Estimates for ideal, clean interfaces

We ran surrogate r2SCAN+rVV10 on Pt3Sn(111) on SiO2(100) (rutile structure) (remark: this method failed a lab check: a work of adhesion's change between two substrates) and found that its work of separation (WoS) is 0.43 J/m². We ran surrogate r2SCAN+rVV10 on a rock-salt HoS (100)/rhombohedral BaTiO3 (11-20) stack (remark: this method failed a lab check: work of separation) and found that its work of interfacial separation is 1.57 J/m². We ran surrogate r2SCAN+rVV10 on a hexagonal Ti3Se4 (10-10)/orthorhombic AlGaN2 (100) [wurtzite (11-20)] stack (remark: this method failed a lab check: work of separation) and found that its work of interfacial separation is 1.24 J/m². We ran surrogate r2SCAN+rVV10 on a NaTl-type LiGa (110)/rhombohedral KLaO2 (10-14) stack (remark: this method failed a lab check: work of separation) and found that its work of interfacial separation is 0.71 J/m². We ran surrogate r2SCAN+rVV10 on R-3 CaSnO3(0001) on Ibam SiS2(100) and found that its work of interfacial separation is 0.23 J/m². When a bcc Li (111)/SiO2 (101) [P4_12_12] stack is calculated with surrogate r2SCAN+rVV10 (remark: this method failed a lab check: work of separation), the work of interfacial separation is 3.15 J/m². When Fm-3m Ag(100) on Pnma Sr2Sn(100) is calculated with surrogate r2SCAN+rVV10 (remark: this method failed a lab check: work of separation), the work of interfacial separation is 1.27 J/m². We ran surrogate r2SCAN+rVV10 on Ti(0001) on NiSi2(110) (fluorite structure) (remark: this method has passed no lab check, and failed one on pairs that react) and found that its work of separation (WoS) is 4.28 J/m². We ran surrogate r2SCAN+rVV10 on a hexagonal WC (11-20)/orthorhombic PtGe2 (110) stack and found that its work of interfacial separation is 3.02 J/m². We ran surrogate r2SCAN+rVV10 on a pyrite-type CuS2 (110)/orthorhombic Ca2SnO4 (010) stack (remark: this method failed a lab check: work of separation) and found that its work of interfacial separation is 1.14 J/m². We ran surrogate r2SCAN+rVV10 on a 1T-PdTe2 (0001)/cubic ZrO2 (111) stack (remark: this method failed a lab check: work of separation) and found that its work of interfacial separation is 0.34 J/m². When a cubic ZrRu (100)/rhombohedral CuAlO2 (01-12) stack is calculated with surrogate r2SCAN+rVV10 (remark: this method failed a lab check: work of separation), the work of interfacial separation is 2.18 J/m². We ran surrogate r2SCAN+rVV10 on a rutile IrO2 (110)/hexagonal NbSi2 (0001) stack and found that its work of interfacial separation is 3.37 J/m². When a trigonal TiSe2 (0001)/orthorhombic KAuO2 (011) stack is calculated with surrogate r2SCAN+rVV10 (remark: this method failed a lab check: work of separation), the work of interfacial separation is 0.39 J/m². When Au (111) on a Sr-terminated orthorhombic perovskite-structured SrZrO3 (010) substrate is calculated with surrogate r2SCAN+rVV10 (remark: this method failed a lab check: a work of adhesion's change between two substrates), the work of separation (WoS) is 0.86 J/m². We ran surrogate r2SCAN+rVV10 on a CsCl-type HoHg (100)/monoclinic Ni3Sn4 (001) stack and found that its work of interfacial separation is 2.76 J/m². When a hexagonal Ti (0001)/α-CdP2 (110) stack is calculated with surrogate r2SCAN+rVV10 (remark: this method failed a lab check: work of separation), the work of interfacial separation is 3.01 J/m². When Zr (0001) on a Sr-terminated orthorhombic perovskite-structured SrZrO3 (010) substrate is calculated with surrogate r2SCAN+rVV10 (remark: this method failed a lab check: a work of adhesion's change between two substrates), the work of separation (WoS) is 1.66 J/m². We ran surrogate r2SCAN+rVV10 on an orthorhombic Ag2O3 (010)/trigonal Ag2BaS2 (0001) stack and found that its work of interfacial separation is 1.35 J/m². We ran surrogate r2SCAN+rVV10 on a tetragonal V5Si3 (101)/hexagonal PbI2 (0001) stack (remark: this method failed a lab check: work of separation) and found that its work of interfacial separation is 0.95 J/m². When a hexagonal Dy (10-10)/fcc Al (110) stack is calculated with surrogate r2SCAN+rVV10, the work of interfacial separation is 2.48 J/m². When Ta (110) on a Hf-terminated orthorhombic perovskite-structured SrHfO3 (010) substrate is calculated with surrogate r2SCAN+rVV10 (remark: this method failed a lab check: a work of adhesion's change between two substrates), the work of separation (WoS) is 2.02 J/m². We ran surrogate r2SCAN+rVV10 on a bcc Nb (110)/D0a TaNi3 (010) stack and found that its work of interfacial separation is 5 J/m². We ran surrogate r2SCAN+rVV10 on Cd(0001) on AlF3(11−20) (rhombohedral trifluoride structure) (remark: this method failed a lab check: a work of adhesion's change between two substrates) and found that its work of separation (WoS) is 0.25 J/m².